Machine-learning estimates for materials that may not exist (not calculations)

ML-RPBE gives the (110) surface of OsRh2Au3 (C2/m) an adsorption energy of atomic oxygen at the GGA-RPBE level of 1.3 eV.
ML-r2SCAN with HSE06 band edges predicts that the phosphorus self-interstitial in Ag2P2O7 (C2/m) (remark: further charges may be stable) has a trap level E_t − E_v (+1/0) of 1.6 eV.
ML-r2SCAN+rVV10 gives monolayer GaSe on Sb(01-12) a work of adhesion W_adh for rigid separation of 0.3 J/m^2.
ML-r2SCAN+rVV10 predicts that the Mo(110)/SrS(100) interface (remark: this method failed a lab check) has an ideal work of separation (W_sep) of 1.1 J/m^2.
ML-r²SCAN gives amorphous La56Si26Al18 oxide (remark: a learned potential made the glass) a static relative permittivity of 17.
ML-HSE predicts that an indium-for-cadmium substitution in CdS (P6_3mc) (remark: further charges may be stable) has a trap level E_t − E_v (+1/0) of 2.2 eV.
ML-r²SCAN predicts that Tm3AlO6 (R-3) has an electron effective mass m* of 0.5 m₀.
ML-r²SCAN predicts that SrRh2Ge2 (I4/mmm) (remark: without LO-TO splitting) has a highest phonon wavenumber at q = 0 (without LO–TO splitting) of 250 1/cm.
ML-r2SCAN and PBEsol+U predicts that InMo4S8 (F-43m) has a static dielectric constant κ of 12.
ML-r²SCAN predicts that CdAl10O16 (R3m) has an orientation-averaged linear expansion coefficient α(300 K) of 5 ×10⁻⁶ K⁻¹.
ML-r²SCAN gives the a-SiO2–Al interface (remark: a learned potential made the glass; this method failed a lab check) an effective metal work function of 3.9 eV.
ML-r²SCAN predicts that glassy Ta4Si40P56 (at.%) (remark: a learned potential made the glass) has a material density of 3.4 g/cc.